Task: estimate the ML-DFT (r2SCAN) result for La$_2$PtGe$_3$ (lanthanum platinum germanide) (#69).
Answer: compression modulus 92 GPa

Q: What does ML-r²SCAN+rVV10 give for the (110) P$_2$Se$_7$ surface (#2)?
A: The ionisation energy is 5.86 eV.